The following values are all machine-learning estimates of the named functional's results, rather than calculations or measurements. Some random noise has been added.

Next is one Hf atom in place of a host Ge atom and an extra H atom between lattice sites on neighbouring sites in Ge (Fd-3m), where ML-HSE06 puts the neutral binding energy (referenced to the two isolated neutral defects, positive if pairing is favoured) at 1.6 eV.
[ML-HSE06] The binding energy (separated minus paired, all defects neutral) for the In-on-Ge substitution adjacent to the Fe interstitial in germanium is 1.0 eV.
Question: For the Nb interstitial as a nearest neighbour of the Na_Si substitutional defect in silicon, what is the binding energy (drop in energy from two distant neutral defects to one neutral pair) in ML-HSE06? Answer: 2.9 eV.
System: the Sb_Ge substitutional defect paired with a single Pd atom replacing Si at nearest-neighbour distance in SiGe; functional: ML-HSE06; neutral binding energy (referenced to the two isolated neutral defects, positive if pairing is favoured): 1.9 eV.
For the binding energy (drop in energy from two distant neutral defects to one neutral pair) for Ge containing one F atom in an interstitial position and a substitutional Nb atom as nearest neighbours, the ML-HSE06 value is 2.3 eV.
Based on ML-HSE06, the defect binding energy (pair and separate parts all uncharged, positive means bound) for the nearest-neighbour configuration of one Au atom in an interstitial position and As on the Ge sublattice in Ge (Fd-3m) is estimated at 0.64 eV.
Density functional theory with ML-HSE06 puts the binding energy for the Pt_i defect next to a single Ni atom replacing Ge in germanium (remark: all defects neutral) at 1.1 eV.
Note that the ML-HSE06 defect binding energy (pair and separate parts all uncharged, positive means bound) for interstitial Ta and substitutional Ga on the Si site in adjacent positions in the SiGe, ordered as zinc blende (the real alloy is random) lattice is 1.31 eV.
The ML-HSE06 value of the vacancy-dopant cluster binding energy (amount by which the neutral cluster lies below all its isolated neutral parts) for a monovacancy with one Sb and one Sn substituted in its first shell in Ge (Fd-3m) is 2.4 eV.
For the Se2P2V complex in Ge, ML-HSE06 gives the total neutral-cluster binding energy as 7.4 eV.
Question: For interstitial Pd and one Cl atom in an interstitial position on neighbouring sites in silicon (remark: all defects neutral), what is the binding energy in ML-HSE06? Answer: 0.42 eV.
Next is the nearest-neighbour pair of an interstitial Cr atom and Pd substituting for Ge in SiGe (F-43m), where ML-HSE06 puts the neutral complex binding energy at 1.53 eV.
Evaluating the complex binding energy (sum of the two neutral formation energies minus that of the neutral pair) for Se substituting for Si with S substituting for Si as its nearest neighbour in silicon with ML-HSE06 gives 2.4 eV.
For the pair binding energy (energy of the isolated neutral defects minus that of the neutral pair) of substitutional As and one Au atom in an interstitial position in adjacent positions in the Ge (Fd-3m) lattice, ML-HSE06 yields 0.5 eV.
